Compound & Space group & Functional & Hole eff. mass (c direction) [m0] \\
\hline
LuIrO3 & Pnma & ML-r2SCAN+U & 2.1 \\
trigonal SrEuNb$_{9}$Sb$_{3}$Se$_{3}$Br$_{22}$ & P3m1, no. 156 & ML-r2SCAN+rVV10 & 12 \\